Q: What does ML-DFT (r2SCAN) give for BaSr4Al5Sn (P-6m2)?
A: The Poisson's ratio ν is 0.231.

Task: estimate the ML-DFT (r2SCAN) result for Ba3La2Ge4O14 (C2, no. 5).
Answer: Poisson's ratio ν 0.313

Task: estimate the ML-DFT (r2SCAN) result for ScCrOS2 (Pnma, no. 62).
Answer: Poisson's ratio ν 0.281

Q: What does ML-DFT (r2SCAN) give for Sr3O2(SO4) (Cmc2_1, no. 36)?
A: The Poisson's ratio ν is 0.321.

Task: estimate the ML-r2SCAN+rVV10 result for Ra10H18V2O8Zn (P21/c).
Answer: Poisson's ratio ν 0.284

Task: estimate the ML-DFT (r2SCAN) result for Sc3Ru2Rh (P4/mmm, no. 123).
Answer: Poisson's ratio ν 0.318

Task: estimate the ML-DFT (r2SCAN) result for Ga2Fe15Co4SiNi8 (P-6, no. 174).
Answer: Poisson's ratio ν 0.326

Task: estimate the ML-r2SCAN+rVV10 result for CsGa(SO4)2 (I4122).
Answer: Poisson's ratio ν 0.245

Q: What does ML-DFT (r2SCAN) give for MgZr4Ag (C222_1, no. 20)?
A: The Poisson's ratio ν is 0.327.

Q: What does ML-DFT (r2SCAN) give for Cu4GeSe4 (R3m)?
A: The Poisson's ratio ν is 0.347.

Task: estimate the ML-DFT (r2SCAN) result for Ca2LaIr4Ge3 (P-4m2, no. 115).
Answer: Poisson's ratio ν 0.345

Q: What does ML-r2SCAN+rVV10 give for Ge2OSe (R3m, no. 160)?
A: The Poisson's ratio ν is 0.263.

Q: What does ML-DFT (r2SCAN) give for CrRh3S4 (P-43m, no. 215)?
A: The Poisson's ratio ν is 0.337.

Q: What does ML-DFT (r2SCAN) give for MgZn6Ga2Ge3Rh12 (R3m, no. 160)?
A: The Poisson's ratio ν is 0.313.

Q: What does ML-DFT (r2SCAN) give for Ti8Co3 (R-3, no. 148)?
A: The Poisson's ratio ν is 0.339.

Q: What does ML-DFT (r2SCAN) give for Y2LuCuAgO6 (Imma, no. 74)?
A: The Poisson's ratio ν is 0.345.